README: all listed values are machine-learned estimates of what the stated method would give and should not be cited as calculations or measurements. Some random noise has been added.

Modelling V(110) on X1 oxyorthosilicate-structured La2SiO5(-101) with chlorine impurities at 4.1e14 cm⁻² where the two meet (remark: not checked against measurements) with ML-estimated r2SCAN meta-GGA, one finds that the relaxed work of separation (impurity left on the energetically preferred surface) is 0.5 J m-2.
Using ML-estimated HSE06 hybrid DFT, we find that the sequential binding energy (energy with which the preformed neutral cluster holds one further neutral interstitial) for the B4V cluster in diamond-cubic Ge (Fd-3m) with the palladium interstitial attached is 2.81 eV.
In the case of a Pd–Cu defect pair (Pd_{i}–Cu_{i}) in cadmium telluride, the E_bind (isolated defects minus complex) for neutral pair from neutral constituents from ML-estimated HSE06 hybrid DFT is 0.35 eV.
If you need the E_bind (positive means attraction) for neutral pair from neutral constituents for a nearest-neighbor Be(In)–Cr(i) pair in InP, ML-estimated HSE06 hybrid DFT gives 1.20 eV.
If ML-estimated HSE06 hybrid DFT is used for a pair made of a boron interstitial and a manganese interstitial in ferroelectric orthorhombic HfO2, the resulting binding energy Eb (neutral defects, isolated defects minus complex) is 0.6 eV.
The ML-estimated HSE06 hybrid DFT data give the capture energy (drop in energy on adding one neutral interstitial to the neutral cluster) for the tantalum interstitial added to the vacancy-centred Be4V cluster in diamond cubic Si (Fd-3m) as 3.0 eV.
ML-estimated r2SCAN meta-GGA | interstitial zirconium at the Zr5Ge3 (Mn5Si3 type)/Si(100) interface (remark: an idealized interface) | dopant segregation energy (best interface site relative to the semiconductor interior, negative if the interface is preferred) | -4.18 eV
For the Zr interstitial next to a H-on-Si substitution in zinc-blende Si0.5Ge0.5 (an ordered alloy), the binding energy for neutral pair from neutral constituents (positive means attraction) expected from ML-estimated HSE06 hybrid DFT is about 2.2 eV.
Question: For one silver atom in an interstitial position at the interface between a-Sc0.6La0.4O1.5 and Si(100) (remark: an idealized interface; a learned potential made the glass), what is the segregation energy (negative when the best interface site is more stable than a site inside the semiconductor) in ML-estimated r2SCAN meta-GGA? Answer: about -1.5 eV.
The ML-estimated r2SCAN meta-GGA functional places the minimum segregation energy (interface minus semiconductor interior, at the most favourable site) for interstitial aluminum at the a-Tb2O3/Si(100) interface (remark: an idealized interface; a learned potential made the glass) at about -4.3 eV.
The predicted bulk-to-interface segregation energy for YRh5 on Ge(111) with a single cobalt interstitial at the interface (remark: an idealized interface), using ML-estimated r2SCAN meta-GGA, is about -2.2 eV.
Result for Pd at an interstitial site adjacent to Pt at an interstitial site (Pd(i)–Pt(i)) in HfZrO4 (Pc, #7, long-range-ordered alloy), ML-estimated HSE06 hybrid DFT level, E_bind for neutral defects (positive means attraction): about 1.30 eV.
The table lists the ML-estimated r2SCAN meta-GGA relaxed work of separation (cost per unit area of detaching the film, with the impurity on the more favourable face) for a film of Nb(110) on ilmenite-structured MgTiO3(10-14) with 9.3e14 phosphorus atoms per square centimetre at the interface (remark: not checked against measurements) as 0.26 J m-2.
The ML-estimated HSE06 hybrid DFT result for the total binding energy (neutral cluster relative to all its separate neutral parts, positive if bound) of a monovacancy with one Be and three B substituted in its first shell in Si is 3.3 eV.
Evaluating the segregation energy per dopant atom for an interface between TiSi and SiGe(100) containing one sulfur atom in an interstitial position (remark: an idealized interface) with ML-estimated r2SCAN meta-GGA gives -2.1 eV.
The ML-estimated r2SCAN meta-GGA interfacial segregation energy for hydrogen at an interstitial site at the junction of Pb and SiGe(100) (remark: an idealized interface) is -0.61 eV.
